In place of calculations or measurements, all entries below give a machine-learned model's estimate of what the named method would yield. Some random noise has been added.

If surrogate HSE06 is used for the hafnium–chlorine complex (Hf_{i}–Cl_{i}) in diamond-cubic germanium, the resulting binding energy of the complex (neutral pair from neutral constituents, positive = bound) is 0.8 eV.
Using surrogate r2SCAN, we find that the work of separation (relaxed, with the impurity staying on whichever surface gives the lower energy) for the W(110)/Ti-terminated Ti5Si3(0001) junction incorporating an amount of H equivalent to 0.20 ML (remark: not checked against measurements) is 3.0 J/m2.
When an extra Al atom between lattice sites attached to a vacancy whose nearest neighbours include three As in diamond cubic silicon (Fd-3m) is treated with surrogate HSE06, the incremental binding energy (separate cluster and interstitial minus the combined complex, all neutral) is 4.9 eV.
If surrogate r2SCAN+rVV10 is used for the Ir(111)-on-Ni2B(101) interface carrying B at a dose of 5.2e14 cm^-2 (remark: this method has passed no lab check, and failed one on pairs that react), the resulting work of separation (relaxed separated slabs minus the joined interface, per unit area, with the impurity on its preferred side) is 4.73 J/m2.
At the surrogate r2SCAN+rVV10 level, the interfacial work of separation (both surfaces relaxed, impurity retained by the one that binds it more strongly) for the Cu(001)/VSi-terminated V3Si(001) interface after the addition of C at 0.85 monolayer coverage (remark: this method has passed no lab check, and failed one on pairs that react) is about 2.2 J/m2.
Result for Ti3Rh5 (relaxed from COD 1523696) on SiGe(110) with one In atom in place of a host Si atom at the interface (remark: an idealized interface), surrogate r2SCAN level, segregation energy (negative when the best interface site is more stable than a site inside the semiconductor): -1.0 eV.
At the surrogate HSE06 level, the pairing energy (isolated defects minus complex) for neutral defects for a defect pair of a chromium interstitial and a substitutional carbon impurity at the gallium site in CuAu-I ordered In0.5Ga0.5As (P-4m2, an ordered alloy) is about 3.7 eV.
The surrogate r2SCAN value of the dopant segregation energy (positive if the dopant prefers the semiconductor interior to every interface site) for an extra Fe atom between lattice sites at the interface of Si(001) with an overlayer of ZrGe2 (C49) (remark: an idealized interface) is -2.32 eV.
What does surrogate HSE06 give for the binding energy for neutral defects (isolated defects minus complex) of the vacancy-Fe pair (V_{Sc}–Fe_{Sc}) in cubic scandium oxide? 0.9 eV.
In surrogate HSE06, the binding energy (positive if they attract) (between neutral defects) associated with a pair made of silicon-site cobalt and germanium-site sulfur in zinc-blende Si0.5Ge0.5 (ordered alloy structure) is about 2.65 eV.
We consider the Ag(111)/YF3(001) interface after the addition of S at a coverage of 1/4 ML (remark: this method failed a lab check: a work of adhesion's change between two substrates), for which the surrogate r2SCAN+rVV10 relaxed work of separation (cost per unit area of detaching the film, with the impurity on the more favourable face) is about 0.75 J/m2.
The surrogate r2SCAN data give the interfacial work of separation (both surfaces relaxed, impurity retained by the one that binds it more strongly) for the Ga(010)/Y2O3(110) interface with 11.4 atoms/nm² of H (remark: not checked against measurements) as 0.6 J/m2.
In the case of the Al(001)-on-TaSi2(11-21) interface carrying 6.9e14 P atoms per square centimetre (remark: this method has passed no lab check, and failed one on pairs that react), the relaxed interfacial work of separation from surrogate r2SCAN+rVV10 is 1.10 J/m2.
Based on surrogate r2SCAN+rVV10, the work of separation for the Ag(001)-on-BaF2(111) interface carrying 7.1 S atoms per square nanometre (remark: this method failed a lab check: a work of adhesion's change between two substrates) is estimated at about 0.3 J/m2.
